CdAu<sub>4</sub>Pd<sub>4</sub> (I4/mmm, No. 139) / ML-r²SCAN / predicted energy gap 0.00 eV
Ti3Cu3As5W4 (Pm) / ML-r²SCAN / predicted energy gap 0.00 eV
SrSb<sub>2</sub>P<sub>4</sub>O<sub>12</sub> (C2/c, No. 15) / ML-r²SCAN / predicted energy gap 4.18 eV
Ir<sub>3</sub>Ga<sub>4</sub>V<sub>3</sub>Mg<sub>2</sub> (I2<sub>1</sub>2<sub>1</sub>2<sub>1</sub>, No. 24) / ML-r²SCAN / predicted energy gap 0.00 eV
Rh<sub>2</sub>Mg<sub>3</sub>Sr<sub>2</sub> (C2/m, No. 12) / ML-r²SCAN / predicted energy gap 0.00 eV
Sn<sub>4</sub>Ca<sub>3</sub>Te<sub>8</sub> (C2/m, No. 12) / ML-r2SCAN+rVV10 / predicted energy gap 0.00 eV
Au<sub>10</sub>Pd<sub>8</sub>CuZn<sub>4</sub>Ti (P4/mmm, No. 123) / ML-r²SCAN / predicted energy gap 0.00 eV
RhMoMn<sub>14</sub>Mg<sub>21</sub> (P2/c, No. 13) / ML-r²SCAN / predicted energy gap 0.00 eV
CrInS<sub>2</sub> (Cm, No. 8) / ML-r²SCAN / predicted energy gap 0.59 eV
Nb2Te6W5S8 (Pmn21) / ML-r2SCAN+rVV10 / predicted energy gap 0.07 eV
Ti<sub>5</sub>BaSb<sub>6</sub> (R32, No. 155) / ML-r2SCAN+rVV10 / predicted energy gap 0.00 eV
AuCuSeTe (Pc, No. 7) / ML-r2SCAN+rVV10 / predicted energy gap 0.00 eV
InIr<sub>5</sub>Lu<sub>2</sub>B<sub>2</sub> (P4/mbm, No. 127) / ML-r²SCAN / predicted energy gap 0.00 eV
NbCr<sub>3</sub>Ag<sub>2</sub>S<sub>8</sub> (Pmm2, No. 25) / ML-r²SCAN / predicted energy gap 0.00 eV
GaMnMg (P2<sub>1</sub>/m, No. 11) / ML-r²SCAN / predicted energy gap 0.00 eV
Ga4NiRh (P-6m2) / ML-r²SCAN / predicted energy gap 0.00 eV
Zr3NiIr2Ga2Al (Amm2) / ML-r²SCAN / predicted energy gap 0.00 eV
HfMnCu<sub>2</sub>S<sub>4</sub> (C2/c, No. 15) / ML-r2SCAN+rVV10 / predicted energy gap 1.10 eV
CaGaO(AsO4) (C2/c) / ML-r2SCAN+U / predicted energy gap 3.35 eV
BiPt<sub>5</sub>Mn (P4/mmm, No. 123) / ML-r²SCAN / predicted energy gap 0.00 eV
C<sub>12</sub>H<sub>8</sub>CoN<sub>2</sub>Se<sub>3</sub>Sn (P-1, No. 2) / ML-r2SCAN+rVV10 / predicted energy gap 1.21 eV
Rb2TaCa2Br4 (R3m) / ML-r2SCAN+rVV10 / predicted energy gap 0.00 eV
Ag5AuGa2 (Immm) / ML-r²SCAN / predicted energy gap 0.00 eV
W<sub>3</sub>K<sub>2</sub>O<sub>8</sub> (R-3m, No. 166) / ML-r²SCAN / predicted energy gap 0.03 eV